crystal, method, Schottky barrier height for electrons [eV]
Mo(110) on YVO4(110) (zircon structure), ML-r2SCAN+rVV10 with HSE06 band edges, 0.36
SrHfO₃(001) covered by Li(110), ML-r2SCAN+rVV10 with HSE06 band edges, 0.92
Sn-ended CaSnO₃(010) covered by TiN(001), ML-r2SCAN+rVV10 with HSE06 band edges, 0.48
BaO-ended BaTiO₃(001) covered by Zr(0001), ML-r2SCAN+rVV10 with HSE06 band edges, 0.06
Al3Sc(111) on NaTaO3(120) (orthorhombic perovskite structure), ML-r2SCAN+rVV10 with HSE06 band edges, -0.12
NaTaO₃(010) covered by La(111), ML-r2SCAN+rVV10 with HSE06 band edges, 0.01
diamond-structured C(111) covered by Mo(110), ML-r2SCAN+rVV10 with HSE06 band edges, 4.06
MgCO₃(101̄4) covered by Ta(110), ML-r2SCAN+rVV10 with HSE06 band edges, 2.25
Li₂O(111) covered by Pd(001), ML-r2SCAN+rVV10 with HSE06 band edges, 4.75
YAlO₃(001) covered by Ru(0001), ML-r2SCAN+rVV10 with HSE06 band edges, 3.54
La₂O₃(0001) covered by Re(0001), ML-r2SCAN+rVV10 with HSE06 band edges, 1.87
Ta₂O₅(100) covered by Nb(110), ML-r2SCAN+rVV10 with HSE06 band edges, 0.85